According to ML-DFT (r2SCAN), SrPbO2 [C2/c] has a ΔH_f of -2.08 eV per atom.

At the ML-DFT (r2SCAN) level, K2Nb3SbO11 [C2/c] shows an estimated bandgap of 3.26 eV.

At the ML-r2SCAN+rVV10 level, (C6H8As2)(C6Br2F4) [P-1] shows an incompressibility of 11.1 GPa.

At the ML-r2SCAN, quasi-harmonic to first order level, Y2Ge3N6 [Fdd2] shows an average linear CTE at 300 K (r2SCAN) of 5.4 ppm/K.

According to ML-HSE06 + SOC, the junction between In0.4375Al0.1875Ga0.375As and Ge0.8125Si0.1875 grown on Ge(001) (remark: this method failed a lab check) has a valence band offset of the first layer with respect to the second layer of -0.38 eV.

According to ML-hybrid DFT (HSE06), LiTaPaSn [F-43m, No. 216] has an estimated bandgap of 0.00 eV.

At the ML-DFT (r2SCAN) level, the barium–rhodium anti-site defect pair in BaRh3 [Pm-3m, No. 221] (charge: 0) shows a formation energy of a close antisite pair of 2.85 eV.

At the ML-DFT (r2SCAN) level, AlNbN2 [P6_3/mmc, No. 194] shows a conduction-band effective mass of 0.57 m0.

At the ML-DFT (r2SCAN) level, Y3TiPd2 [P4mm] shows an incompressibility of 76 GPa.

According to ML-DFT (r2SCAN), Sr4Au2Zn [R-3m, No. 166] has an estimated bandgap of 0.00 eV.

At the ML-DFT (r2SCAN) level, amorphous nickel-cobalt-boron alloy (56 at.% Ni, 28 at.% Co and 16 at.% B) (remark: a learned potential made the glass) shows a mass density ρ_m of 8.52 g/cc.

According to ML-DD-r2SCANH, NH4HCO3 [Pccn, No. 56] has an estimated bandgap of 9.96 eV.